According to an ML model of a dielectric-dependent hybrid + spin-orbit coupling, PbZr0.75Ti0.25O3/PbHfO3 on Ba0.5Ca0.5ZrO3(001) (remark: this method failed a lab check) has a ΔEv (first layer relative to the second layer) of 0.05 eV.
At the ML model of a dielectric-dependent hybrid + spin-orbit coupling level, a SrGeO3/PbHfO3 heterostructure, (001) orientation, at the in-plane lattice constant of Sr0.5Pb0.5TiO3 (remark: this method failed a lab check) shows a ΔEv (first layer relative to the second layer) of -0.75 eV.